Estimated by a model fitted to DFT

At the surrogate r²SCAN+rVV10 level, Ag(100)/CaBr2(010) (remark: this method failed a lab check: work of separation) shows an ideal work of separation of 0.4 J/m2.